Surrogate-model predictions

Q: What does estimated HSE06 give for O in place of one C atom beside Ge replacing a Si atom in 3C-SiC (F-43m)?
A: The complex binding energy for total charge +1 is 0.26 eV.

Q: What does ML-HSE06 give for Si replacing a Zr atom beside Ge at a Zr site in m-ZrO2?
A: The defect-pair binding energy for Ge_Zr(0) + Si_Zr(0) → Ge_Zr–Si_Zr(0) is 0.61 eV.

Task: estimate the ML-estimated HSE06 result for one Y atom in place of a host Al atom directly beside the Lu_Al substitutional defect in wurtzite AlN (P63mc).
Answer: pair binding energy at total charge -1 0.02 eV

Task: estimate the ML-estimated r2SCAN result for the 0 state of Nb_int in zinc-blende GaAs.
Answer: hopping barrier for long-range diffusion 1.53 eV

Q: What does estimated r2SCAN give for interstitial Ag diffusion in ZnSe (F-43m) (zinc-blende, charge +2)?
A: The energy barrier for diffusion (excluding formation) is 0.46 eV.

Task: estimate the ML-HSE06 result for Fe on Hf's site next to Ti on Hf's site in monoclinic HfO2 (remark: shallow levels aren't counted).
Answer: transition level above valence band (+2/+1) 0.22 eV

Q: What does ML-predicted r2SCAN give for diffusing F interstitials in charge state +1 in ZnS (zinc-blende)?
A: The activation energy for migration is 1.36 eV.

Task: estimate the ML-predicted HSE06 result for Be on C's site next to Te on C's site in diamond (remark: shallow levels aren't counted).
Answer: +1/0 ionization level above the VBM 1.57 eV

Q: What does ML-estimated HSE06 give for one F atom in an interstitial position and an interstitial O atom side by side in α-quartz SiO2 (P3221)?
A: The binding energy with the Fermi level at the valence band's top is 0.52 eV.

Q: What does estimated HSE06 give for one S atom in place of a host O atom and P occupying one Zn site on neighbouring sites in B4 ZnO?
A: The Fermi-level-dependent binding energy at the valence band's top is -0.24 eV.

Task: estimate the estimated HSE06 result for vacancy-mediated Sr_Al (V_Al partner), q = -4 in zinc-blende AlAs.
Answer: diffusion barrier 2.37 eV

Task: estimate the ML-HSE06 result for the C_Zr-N_O pair in HfZrO4 (Pc) (an ordered alloy) (remark: shallow levels aren't counted).
Answer: +5/+4 level, VBM-referenced 1.4 eV

Task: estimate the surrogate HSE06 result for a single Ba atom replacing Ga and La substituting for Ga side by side in wurtzite GaN.
Answer: binding energy (attraction positive) for Ba_Ga(+1) + La_Ga(0) → Ba_Ga–La_Ga(+1) 0.41 eV

Q: What does ML-HSE06 give for substitutional Al on the Si sublattice next to a Na_i interstitial in diamond cubic Si (Fd-3m)?
A: The binding energy (positive if they attract) (Fermi level at mid-gap) is 0.57 eV.

Q: What does ML-estimated HSE06 give for S on O's site next to a vacancy of O in Cu2O (Pn-3m)?
A: The binding energy (positive if they attract) (S_O(0) + v_O(0) → S_O–v_O(0)) is 0.08 eV.

Task: estimate the estimated HSE06 result for Sc on the Zr site next to a missing Si atom in zircon, ZrSiO4 (remark: shallow levels aren't counted).
Answer: transition level above valence band (+1/0) 0.44 eV

Q: What does estimated HSE06 give for a complex of substitutional aluminum on the magnesium sublattice and substitutional zinc on the magnesium sublattice in rock-salt MgO (remark: shallow levels aren't counted)?
A: The transition level above valence band (0/-1) is 6.43 eV.

Q: What does estimated HSE06 give for Si_int(0) in GaSb (zinc-blende)?
A: The energy barrier for diffusion (excluding formation) is 0.7 eV.

Q: What does ML-predicted HSE06 give for one Ge atom in an interstitial position and the Cu_i defect side by side in germanium (remark: shallow levels aren't counted)?
A: The CBM-referenced depth of ε(+1/0) is 0.06 eV.

Q: What does ML-estimated r2SCAN give for Be hopping via vacancies in TiO2 (P42/mnm) (rutile, on Ti's site, paired with a vacancy of Ti, charge -6)?
A: The hopping barrier for long-range diffusion is 1.34 eV.

Q: What does surrogate HSE06 give for substitutional Li on the Be site in the first coordination shell of one Ni atom in an interstitial position in α-BeO?
A: The pair binding energy at total charge +1 is 1.96 eV.

Task: estimate the ML-predicted HSE06 result for a carbon atom occupying a scandium site next to iron on the scandium site in bixbyite Sc2O3.
Answer: binding energy (positive if they attract) (C_Sc(+2) + Fe_Sc(+2) → C_Sc–Fe_Sc(+4)) -0.13 eV

Task: estimate the ML-predicted HSE06 result for the Sb_Si-K_i complex in hafnon (HfSiO4).
Answer: binding energy (positive if they attract) (Fermi level at the conduction band's bottom) 0.23 eV

Task: estimate the surrogate r2SCAN result for As_Ti + V_Ti complex in TiSi2 (C54).
Answer: migration barrier 3.94 eV

Task: estimate the ML-estimated HSE06 result for the Lu_W-Mo_W pair in 2H-WSe2.
Answer: pair binding energy (Lu_W(-2) + Mo_W(0) → Lu_W–Mo_W(-2)) -0.12 eV

Task: estimate the ML-HSE06 result for H at an interstitial site in the first coordination shell of a single Cu atom replacing Al in corundum (Al2O3).
Answer: energy released by the reaction Cu_Al(-2) + H_i(+1) → Cu_Al–H_i(-1) 1.89 eV

Task: estimate the surrogate HSE06 result for a single N atom replacing O next to Nb on the In sublattice in bixbyite In2O3.
Answer: charge-conserving binding energy for N_O(+1) + Nb_In(+2) → N_O–Nb_In(+3) -0.15 eV

Task: estimate the ML-estimated HSE06 result for Na replacing a Sn atom beside Fe in place of one Sn atom in α-SnO.
Answer: binding energy (positive if they attract) (Fe_Sn(+1) + Na_Sn(-1) + h⁺ → Fe_Sn–Na_Sn(+1)) 0.45 eV

Q: What does ML-r2SCAN give for Nb substituting La and migrating via a La vacancy in charge state -1 in La2O3 (P-3m1) (hexagonal)?
A: The energy barrier for diffusion (excluding formation) is 2.11 eV.

Task: estimate the ML-estimated HSE06 result for Ge on Ga's site next to interstitial N in monoclinic Ga2O3.
Answer: neutral binding energy 1.91 eV

Task: estimate the ML-predicted HSE06 result for C substituting for N and Sr substituting for Si on neighbouring sites in β-Si3N4.
Answer: binding energy (positive if they attract) (C_N(+1) + Sr_Si(+2) → C_N–Sr_Si(+3)) 2.13 eV

Q: What does surrogate HSE06 give for Cl on the S site paired with a Ge_Mo substitution in 2H-MoS2 (remark: shallow levels aren't counted)?
A: The transition level for 0/-1 relative to the VBM is 0.25 eV.